Properties predicted by machine learning

[ML-RPBE] KRh3O6 in P-4, (001) surface: N adsorption energy (RPBE) = 2.8 eV
[ML-DFT-PBEsol] tetragonal MnCo2Ir(113) slab in P4/mmm, No. 123: E_vac − E_F = 4.9 eV
[ML-DFT-r2SCAN] amorphous Si52Sc36Ti12 oxynitride with 19% N (remark: a learned potential made the glass): estimated band gap including tail states = 2.5 eV
[ML-HSE06, on the structure from r2SCAN+U] rhombohedral K2BiNbO6 in R-3, No. 148: electronic dielectric constant = 4.5